Within ML-r2SCAN+rVV10, a monoclinic MoO2 (10-1)/hexagonal La (0001) junction (remark: this method failed a lab check) is found to have a separation work of 3.13 J/m².
a Ta2C (01-11)/BiSe2 (100) junction was studied in ML-r2SCAN+rVV10 (remark: this method failed a lab check), where its separation work equals 2.49 J/m².
a Tl (0001)/K2Te (111) junction was studied in ML-r2SCAN+rVV10 (remark: this method failed a lab check), where its separation work equals 0.33 J/m².
Within ML-r2SCAN+rVV10, an AlInN2 (010) [wurtzite (10-10)]/TiN (100) junction (remark: this method failed a lab check) is found to have a separation work of 1.63 J/m².